LaCuO₂ (R-3m, #166), Cu diffusion via vacancies, ion charge: 1, path: the easiest
functional: ML-r2SCAN on a learned potential's paths
activation barrier for hopping: 1.59 eV

NiPtSb6 (C2/m), Sb migration by the interstitial mechanism, path: the easiest
functional: ML-r2SCAN+rVV10 on a learned potential's paths
activation barrier for hopping: 0.69 eV